ML estimates for possibly hypothetical materials:

When the neutral palladium vacancy (V(Pd)) in Pd2AgZn [P4/mmm, #123] (Pd-rich growth conditions) is calculated with ML-r2SCAN, the formation energy is 1.32 eV. When Ge on Mg's site in Mg2GeO4 [Fd-3m] is calculated with ML-HSE06 (remark: further charges may be stable), the transition level above valence band (0/-1) is 5.40 eV. We ran ML-r2SCAN+rVV10 on a (100)-oriented surface of barium aluminum sulfide (BaAl2S4) [P4/nbm, #125] and found that its ionization potential is 6.49 eV. We ran ML-r2SCAN+rVV10 on Pb0.31Bi0.3Ti0.25La0.14Ox glass (remark: a learned potential made the glass) and found that its Young's modulus is 46.8 GPa. When the (311) surface of BaZnTiTe4 [Ama2] is calculated with ML-r2SCAN+rVV10, the surface energy is 0.40 J/m². When Sc2VO5 [Cmc21] (at 300 K) is calculated with ML-r2SCAN+rVV10, the isotopically pure lattice thermal conductivity is 8.3 W/(m K). We ran ML-r2SCAN on Sr3Pt5 [P4/mmm, #123] and found that its formation energy is -0.74 eV per atom. We ran ML-r2SCAN on La3Sn7/AlP(001) and found that its interface energy is 0.34 J/m². When As on Se's site in GaSe [R3m] is calculated with ML-r2SCAN+rVV10 with HSE06 band edges (remark: further charges may be stable), the transition level above valence band (0/-1) is 0.06 eV. When rhombohedral LaAlO3(01-12) covered by cubic Ta(100) is calculated with ML-r2SCAN+rVV10 with HSE06 band edges (remark: this method failed a lab check), the electron barrier is 1.71 eV. When amorphous SiO2/HfO2 with an oxide layer of 50% Al and 50% Zr, at 3.6×10¹⁴ cations/cm² is calculated with ML-r2SCAN (remark: a learned potential made the glass; this method failed a lab check; the HfO2 is largely crystalline), the threshold shift is 0.038 V. When amorphous Ge60Se9Al9S22 is calculated with ML-r2SCAN+rVV10 (remark: a learned potential made the glass), the formation energy is -0.19 eV/atom. We ran ML-r2SCAN on BaBOF3 [P21/c, #14] (temp. 300 K) and found that its isotopically pure lattice thermal conductivity is 1.79 W/(m K). We ran ML-DD-RSH-CAM with spin-orbit coupling on Sr2CuO2I [R-3m, #166] and found that its predicted band gap is 5.31 eV. When amorphous Nb65Bi35 oxide is calculated with ML-r2SCAN (remark: a learned potential made the glass), the static dielectric constant is 27.6. When the (001) surface of Pt3Ni2 [Pnma] is calculated with ML-r2SCAN, the work function is 5.18 eV. When Sn-terminated CaSnO3(010) (orthorhombic perovskite type) covered by Tl(0001) is calculated with ML-r2SCAN+rVV10 with HSE06 band edges, the electron barrier is 1.14 eV. When crystalline AlTaN2 on top of HfO2 is calculated with ML-r2SCAN (remark: a learned potential made the glass), the unrelaxed work of separation is 2.59 J/m². We ran ML-r2SCAN+rVV10 with HSE06 band edges on orthorhombic FeP2(010) covered by rhombohedral PtCoO2(0001) (remark: this method failed a lab check) and found that its electron barrier is 0.46 eV. When a neutral Pd vacancy in Ba3Pd5Y [Imma] (Pd-rich) is calculated with ML-r2SCAN, the formation energy is 1.10 eV. When Na3Ca4Zn7Co2As9 [Aea2, #41] is calculated with ML-r2SCAN, the bulk modulus is 58 GPa. When the junction between GaAs and ZnCdS (Zn content 31.25%) grown on Zn0.5625Mg0.4375S(001) is calculated with ML-HSE06 with spin–orbit coupling (remark: this method failed a lab check), the hole barrier from the first layer into the second is 1.51 eV. When dimagnesium titanate (Mg2TiO4) [C2/m, #12] is calculated with ML-r2SCAN, the electronic permittivity is 3.78. We ran ML-r2SCAN+rVV10 with HSE06 band edges on single-layer HfSe2 contacted by Al(110) (remark: this method failed a lab check) and found that its electron barrier is 0.20 eV.